Rough figures, taken from calculations and perturbed at random

compound & symmetry & system & functional & remark & result \\
\hline
wurtzite GaN & P63mc & Al on Ga's site next to In on Ga's site & approximate HSE06 & - & binding energy (positive if they attract) (between neutral defects) 0.11 eV \\
monoclinic hafnia & P2₁/c, No. 14 & substitutional barium impurity at the hafnium site complexed with a substitutional calcium impurity at the hafnium site & approximate HSE06 & the host may rearrange around Ba_Hf–Ca_Hf(-2); the host may rearrange around Ba_Hf(0) & binding energy (positive if they attract) (Ba_Hf(0) + Ca_Hf(-2) → Ba_Hf–Ca_Hf(-2)) 1.21 eV \\
beta-Si3N4 & P63/m & B on Si's site next to Si on N's site & approximate HSE06 & B_Si–Si_N can rearrange into a lower defect & binding energy (positive if they attract) (B_Si(0) + Si_N(+2) → B_Si–Si_N(+2)) 3.84 eV \\
wurtzite ZnO & P63mc & Sn on Zn's site next to interstitial H & approximate HSE06 & Sn_Zn–H_i(+3) is lower with its parts further apart & binding energy (positive if they attract) (Sn_Zn(+2) + H_i(+1) → Sn_Zn–H_i(+3)) -1.25 eV \\
silicon carbide & P6₃mc, No. 186 & silicon-vacancy-assisted migration of silicon-site tin, 4H, neutral charge state, unpaired electrons: 2 & approximate r2SCAN & - & migration barrier (within the (0 0 1) plane) 6.14 eV \\
monoclinic ZrO2 & P21/c & Ge on Zr's site next to interstitial F & approximate HSE06 & Ge_Zr–F_i can rearrange into a lower defect; F_i can rearrange into a lower defect & binding energy (positive if they attract) (Ge_Zr(0) + F_i(-1) → Ge_Zr–F_i(-1)) 0.19 eV \\
α-aluminum oxide & R3̄c, No. 167 & substitutional yttrium impurity at the aluminum site complexed with a substitutional zirconium impurity at the aluminum site & approximate HSE06 & - & transition level above valence band (+1/0) 5.48 eV \\
wurtzite aluminum nitride & P6₃mc, No. 186 & substitutional boron impurity at the aluminum site complexed with a substitutional germanium impurity at the aluminum site & approximate HSE06 & - & binding energy (positive if they attract) (B_Al(0) + Ge_Al(+1) → B_Al–Ge_Al(+1)) 0.12 eV \\
beta-gallium(III) oxide & C2/m, No. 12 & substitutional nitrogen impurity at the oxygen site complexed with a substitutional titanium impurity at the gallium site & approximate HSE06 & at or just beyond a band edge in HSE06 & transition level above valence band (0/-1) 4.25 eV \\
cubic indium(III) oxide & - & substitutional tin impurity at the indium site complexed with an oxygen vacancy defect & approximate HSE06 & - & transition level below conduction band (+3/+1) 0.67 eV \\
STO & I4/mcm, No. 140 & Cᵢ diffusion, tetragonal, 4+ charge state & approximate r2SCAN & - & migration barrier (in all three dimensions) 2.47 eV \\
ordered Hf₀.₅Zr₀.₅O₂ & Pc, No. 7 & substitutional magnesium impurity at the hafnium site complexed with a substitutional scandium impurity at the hafnium site, an ordered alloy & approximate HSE06 & the host may rearrange around Mg_Hf(0) & binding energy (positive if they attract) (Mg_Hf(0) + Sc_Hf(-1) → Mg_Hf–Sc_Hf(-1)) 0.79 eV \\
diamond cubic Si & Fd-3m & Bi on Si's site next to S on Si's site & approximate HSE06 & - & binding energy (positive if they attract) (Bi_Si(+1) + S_Si(0) → Bi_Si–S_Si(+1)) 1.14 eV \\
diamond (carbon) & - & substitutional sulfur complexed with hydrogen in an interstitial position & approximate HSE06 & - & transition level above valence band (0/-1) 5.68 eV \\
zinc-blende GaP & F-43m & Zn on Ga's site next to interstitial H & approximate HSE06 & - & transition level above valence band (0/-2) 2.12 eV \\
InGaZnO4 & P2/m & Ga on Zn's site next to a vacancy of O, an ordered alloy & approximate HSE06 & - & transition level above valence band (+3/+1) 2.6 eV \\